Output of a DFT surrogate (not first-principles results).

Crystal  Symmetry  Case  Method  Remark  Result
Sn18.3In13.8Zn5.2O62.6 glass  -  -  ML-r2SCAN  a learned potential made the glass  static dielectric constant ε_0 15.3
CuRhO2  R-3m  F-for-O substitution (FO), growth conditions giving the lowest defect formation energy  ML-r²SCAN with HSE06 band edges  further charges may be stable  formation energy with the Fermi level at midgap 1.73 eV
Sr4P2O(001) (I4/mmm)/Ca4P2O(001) (I4/mmm) interface  -  -  ML-r²SCAN+rVV10 with HSE06 band edges  -  valence-band offset (Sr4P2O minus Ca4P2O) 0.06 eV
In0.125Al0.875As0.8125Sb0.1875/Al0.125Ga0.875As0.375Sb0.625 on InP(110)  -  -  ML-HSE06 + spin-orbit coupling  this method failed a lab check  valence-band offset (In0.125Al0.875As0.8125Sb0.1875 minus Al0.125Ga0.875As0.375Sb0.625) -0.70 eV
Al17Sn9.3Si5.6Ga5.2O63 glass  -  -  ML-r²SCAN+rVV10  a learned potential made the glass  ρ 4.35 g cm⁻³
Ba3Sb2S7  C2/c  P-for-S substitution (PS)  ML-HSE06  further charges may be stable  (+/0) level relative to the valence band maximum 1.04 eV
Ba6Sb2P  P21/c  -  ML-r²SCAN+rVV10  -  shear modulus G 10.3 GPa
SiC0.235 glass (density 2.223 g/cm³)  -  -  ML-r2SCAN  a learned potential made the glass  static dielectric constant ε_0 17.0